Estimates, from a fitted model

For each compound: ML-estimated incompressibility [gigapascals]; ML-estimated average volume per atom [Å^3]
NiGe$_{3}$F$_{14}$ 21.6 13.6
Pr0.9Sm0.1Pt2 156 19.3
CaIn6P6O23 94 12.6
Ag$_{2}$As (P$\bar{6}$2c, hexagonal) 81 18.6
ErV$_{2}$YO$_{8}$ 134 13.2
Pd$_{5}$MgP 150 14.9
YbAs$_{12}$Os$_{4}$ 144 18.1
MgC6 142 9.1
Mo3As2 187 15.9
SbNbCr$_{2}$O$_{8}$ 186 10.8
Ni$_{2}$As$_{4}$Ru$_{3}$O$_{14}$ 78 12.2
Fe$_{1.81}$Ni$_{0.19}$O$_{3}$ 207 10.1
In0.692Si0.368Ni0.848Au0.092 127 15.7
Gd2Si4N6C 160 11.8
K0.9Na0.1IO4 21.7 17.1
CsO$_{3}$ 15.9 21
P$_{3}$Ru 165 15.2
ZnFe$_{2}$Se$_{3}$ 44.3 21
GdCdLu 52 27
Hf2ScO 138 16.8
LuNb$_{4}$S$_{8}$ 98 19.1
BaHfSiO₅ 103 14.3
CsScSiO$_{4}$ 72 15.5
SrRbF3 42.7 20
MgGa3O6 169 10.6
Ge$_{2}$Ho$_{2}$Cd 83 22
Y$_{2}$CrPd$_{2}$ 96 20
TbZnCo 81 18.2
Hf$_{2}$In$_{2}$S$_{7}$ 44.0 23
Cs$_{5}$Ba$_{2}$Mo$_{2}$Br$_{17}$ 13.3 36
LiNiCl$_{3}$ 25.5 19.6
NdMnGe$_{2}$ 84 19.5